formula, space group, case, functional, remark, result
Rb3NaTiO4, P21/c, (010) surface, ML-r2SCAN, -, VBM depth below vacuum 3.36 eV
amorphous Co₅₇Zr₁₂Ge₁₃P₁₈ (at.%), -, -, ML-r2SCAN, a learned potential made the glass, formation energy -0.33 eV/atom
orthorhombic intermetallic Co₁₂Ca₁₇, Pmna, -, ML-r2SCAN, -, formation energy 0.10 eV/atom
CaZnGa2, Cmcm, (010) surface, ML-r2SCAN, -, surface energy σ 0.76 J/m²
monoclinic Mg₄SbBr₅, P2₁/m, -, ML-r2SCAN, -, predicted energy gap 1.88 eV
RuAl(110) on Sn-ended CaSnO3(010) (orthorhombic perovskite structure), -, -, ML-r2SCAN+rVV10 with HSE06 band edges, -, n-SBH 1.14 eV
rhombohedral intermetallic Na₂Mg₃Pb₂, R3m, -, ML-r2SCAN, -, predicted energy gap 0.00 eV
tetragonal ThUCl₂F₂, I4₁/amd, -, ML-r2SCAN+D4, -, bulk modulus 60 GPa
KBr(110) (Fm-3m) grown on GeS(001) (Pnma), -, -, ML-r2SCAN+rVV10 with HSE06 band edges, -, valence-band edge of KBr above that of GeS -1.92 eV
monoclinic lithium zirconium selenide (Li₂ZrSe₃), Cm, -, ML-r2SCAN and r2SCAN+rVV10, -, εs 31.2
rhombohedral intermetallic MoIr₅Pt₂, R-3m, -, ML-r2SCAN, -, bare plasma frequency ωpl 5.91 eV
HfPt8, I4/mmm, (211) surface, ML-r2SCAN+rVV10, -, vacuum work function 5.08 eV
orthorhombic lithium magnesium tin selenide (Li₂MgSnSe₄), Pmn2₁, (001)-oriented surface, ML-r2SCAN+rVV10, -, VBM depth below vacuum 5.95 eV
NbN(100) (Fm-3m) deposited on AlGaAs₂(100) (P-4m2) [zincblende (110)], -, -, ML-r2SCAN+rVV10 with HSE06 band edges, this method failed a lab check, n-SBH 1.16 eV
"InAsP (31.25% P)–InAsP (6.25% P) heterointerface, (001) orientation, at the in-plane lattice constant of InP", -, -, ML-HSE06+SOC, this method failed a lab check, valence-band edge of InAs₀.₆₈₇₅P₀.₃₁₂₅ above that of InAs₀.₉₃₇₅P₀.₀₆₂₅ -0.13 eV
Na3Sr3GaAs4, P63mc, -, ML-r2SCAN and r2SCAN+rVV10, -, optical permittivity ε_opt 7.44
C4P2F12, P-1, (001) surface, ML-r2SCAN+rVV10, -, VBM depth below vacuum 7.17 eV
hexagonal gadolinium nickel boride (GdNi₄B), P6/mmm, -, ML-r2SCAN, -, predicted energy gap 0.00 eV
"Co(100) (Fm-3m) deposited on ZnGeAs₂(100) (I-42d), lattice match 2", -, -, ML-r2SCAN+rVV10 with HSE06 band edges, this method failed a lab check, n-SBH 0.89 eV
hexagonal intermetallic Sc₅NiPb₃, P6₃/mcm, -, ML-r2SCAN, -, bulk modulus 75 GPa
In impurity in Cu at T = 850 K, -, -, ML-r2SCAN, -, Gibbs energy of GB segregation -0.54 eV
hexagonal Zr₃N₄ (trizirconium tetranitride), P6₃/m, Nb-for-Zr substitution, ML-HSE06, further charges may be stable, (0/-1) acceptor level above the valence band 2.52 eV
"Y₀.₅Bi₀.₅LuO₃–Ba₀.₅Sr₀.₅HfO₃ heterointerface, (001) orientation, at the in-plane lattice constant of SrHfO₃", -, -, an ML model of a dielectric-dependent hybrid+SOC, this method failed a lab check, conduction-band edge of Ba₀.₅Sr₀.₅HfO₃ above that of Y₀.₅Bi₀.₅LuO₃ 0.45 eV
orthorhombic yttrium cobalt boride (Y₃Co₇B₂), Amm2, -, ML-r2SCAN, -, predicted energy gap 0.00 eV